Machine-learning estimates, not calculations

C (Fd-3m), Ag on C's site next to Hf on C's site
functional: ML-estimated HSE06 hybrid DFT
complex binding energy for Ag_C^{0} + Hf_C^{0} -> (Ag_C-Hf_C)^{0} (> 0 is attractive): 4.18 eV

orthorhombic HfO2 (#29), Sr_Hf–Al_Hf pair
functional: ML-predicted HSE06 hybrid DFT
complex binding energy for Al_Hf^{0} + Sr_Hf^{0} -> (Al_Hf-Sr_Hf)^{0} (> 0 is attractive): 1.45 eV

beta-Ga2O3, Cu_i–F_O pair
functional: surrogate HSE06 hybrid DFT
complex binding energy for neutral defects (> 0 is attractive): 0.96 eV

4H-SiC, Ti_Si–Na_C pair
functional: ML-HSE06 hybrid DFT
complex binding energy for Na_C^{0} + Ti_Si^{0} -> (Na_C-Ti_Si)^{0} (> 0 is attractive): 1.28 eV

beta-Si3N4, Zr_Si–Al_Si pair
functional: ML-predicted HSE06 hybrid DFT
complex binding energy for Al_Si^{-} + Zr_Si^{0} -> (Al_Si-Zr_Si)^{-} (> 0 is attractive): -0.03 eV

diamond-cubic Ge (Fd-3m), Ag on Ge's site next to Zn on Ge's site
functional: ML-estimated HSE06 hybrid DFT
complex binding energy for neutral defects (> 0 is attractive): 1 eV

cubic Y2O3, N_i–Ag_Y pair
functional: ML-HSE06 hybrid DFT
complex binding energy for Ag_Y^{2-} + N_i^{+} -> (Ag_Y-N_i)^{-} (> 0 is attractive): 1.61 eV

monoclinic ordered Hf0.5Zr0.5O2 (#7), N_O–C_Hf pair, ordered alloy
functional: estimated HSE06 hybrid DFT
complex binding energy for Fermi level at the host's own trapped hole's level (> 0 is attractive): 3.14 eV

h-BN (#194), Re_B–Li_B pair
functional: ML-predicted HSE06 hybrid DFT
complex binding energy for Li_B^{2-} + Re_B^{0} -> (Li_B-Re_B)^{2-} (> 0 is attractive): 1.05 eV

GaAs, Ni_i–C_As pair
functional: ML-predicted HSE06 hybrid DFT
complex binding energy for C_As^{-} + Ni_i^{0} -> (C_As-Ni_i)^{-} (> 0 is attractive): 0.24 eV

wurtzite AlN (P63mc), C on N's site next to interstitial Be
functional: estimated HSE06 hybrid DFT
complex binding energy for C_N^{-} + Be_i^{2+} -> (C_N-Be_i)^{+} (> 0 is attractive): 2.19 eV

ZnO, In_Zn–C_O pair
functional: surrogate HSE06 hybrid DFT
complex binding energy for neutral defects (> 0 is attractive): 1.47 eV